ML-DFT-r2SCAN predicts that CrScO<sub>3</sub> (C2/c) (remark: without LO-TO splitting) has a highest phonon wavenumber at q = 0 (without LO–TO splitting) of 710 cm-1.
ML-r2SCAN+rVV10 gives amorphous 78.6Ga<sub>2</sub>O<sub>3</sub>-21.4MgO (mol%) (remark: a learned potential made the glass) a formation energy E<sub>f</sub> of -2.10 eV/atom.
ML-r2SCAN+rVV10 with HSE06 band edges predicts that tin(100) bonded to aluminum fluoride (11−20) (rhombohedral trifluoride structure) has a Φ<sub>Bn</sub> of 1.35 eV.
ML-DFT-r2SCAN gives the Ti<sub>3</sub>Rh<sub>5</sub>/diamond(001) interface a γ<sub>int</sub> of 3.96 J/m².